Machine-learning estimates, not calculations

[surrogate r2SCAN+rVV10] orthorhombic Ag₂SiO₃(010) on a cubic BP(110) substrate: work of separation per unit area = 1.75 J m-2
[surrogate r2SCAN+rVV10] P4132 Mo3Al2C(100) on Fm-3m KCl(100) (remark: this method failed a lab check: work of separation): work of separation per unit area = 0.54 J m-2
[surrogate r2SCAN+rVV10] orthorhombic Co₂Si(001) on a TiSi₂(111) [Fddd] substrate: work of separation per unit area = 3.82 J m-2
[surrogate r2SCAN+rVV10] hexagonal ScAl₃C₃(0001) on a cubic Li₂S(111) substrate: work of separation per unit area = 1.77 J m-2
[surrogate r2SCAN+rVV10] trigonal SiO₂(011̄1) on a cubic LuN(100) substrate: work of separation per unit area = 2 J m-2
[surrogate r2SCAN+rVV10] In(101) on BaO(110) (rock salt structure) (remark: this method failed a lab check: a work of adhesion's change between two substrates): interface separation energy = 1.05 J m-2
[surrogate r2SCAN+rVV10] orthorhombic Ru₅Si₃(110) on a cubic HoHg(100) substrate: work of separation per unit area = 3.9 J m-2
[surrogate r2SCAN+rVV10] tetragonal Sn(110) on a hexagonal Mg(101̄1) substrate: work of separation per unit area = 1.42 J m-2
[surrogate r2SCAN+rVV10] cubic NdCd(110) on a TaN(101̄1) [P6̄2m] substrate: work of separation per unit area = 2.64 J m-2
[surrogate r2SCAN+rVV10] Pnma PtSi(101) on Pnma BiCuS2(001) (remark: this method failed a lab check: work of separation): work of separation per unit area = 1.12 J m-2
[surrogate r2SCAN+rVV10] cubic Cr(110) on a cubic C(100) substrate (remark: this method failed a lab check: work of separation): work of separation per unit area = 5.14 J m-2
[surrogate r2SCAN+rVV10] Cmcm TiSi2(010) on P42/nmc ZrO2(100) (remark: this method failed a lab check: work of separation): work of separation per unit area = 2.56 J m-2
[surrogate r2SCAN+rVV10] film of Ca(001) on ZnGa₂O₄(001) (remark: this method failed a lab check: a work of adhesion's change between two substrates): interface separation energy = 1.8 J m-2
[surrogate r2SCAN+rVV10] cubic LiTl(110) on a tetragonal Mo₅Si₃(110) substrate: work of separation per unit area = 2.15 J m-2
[surrogate r2SCAN+rVV10] film of Sr(111) on Ca-terminated CaTiO₃(010) (remark: this method failed a lab check: a work of adhesion's change between two substrates): interface separation energy = 0.71 J m-2
[surrogate r2SCAN+rVV10] cubic TbHg(110) on a trigonal NiTe₂(0001) substrate: work of separation per unit area = 1.78 J m-2
[surrogate r2SCAN+rVV10] P63/mmc AuSn(10-10) on Pm-3m VTc(110): work of separation per unit area = 2.81 J m-2
[surrogate r2SCAN+rVV10] hexagonal Pm(0001) on a tetragonal Zr₃Te(101) substrate: work of separation per unit area = 2.15 J m-2
[surrogate r2SCAN+rVV10] hexagonal Ru(0001) on an orthorhombic AuSn₄(010) substrate: work of separation per unit area = 2.77 J m-2
[surrogate r2SCAN+rVV10] cubic Ag(100) on a cubic RbCl(110) substrate (remark: this method failed a lab check: work of separation): work of separation per unit area = 0.37 J m-2
[surrogate r2SCAN+rVV10] cubic YbHg(110) on a cubic LuRh₂(111) substrate: work of separation per unit area = 3.02 J m-2
[surrogate r2SCAN+rVV10] Im-3m Fe(110) on P-421m BaS3(100) (remark: this method failed a lab check: work of separation): work of separation per unit area = 2.52 J m-2
[surrogate r2SCAN+rVV10] cubic LaMg₂(110) on a cubic ZnGa₂O₄(110) substrate (remark: this method failed a lab check: work of separation): work of separation per unit area = 3.32 J m-2
[surrogate r2SCAN+rVV10] orthorhombic RuB₂(001) on an orthorhombic BaCO₃(100) substrate (remark: this method failed a lab check: work of separation): work of separation per unit area = 0.97 J m-2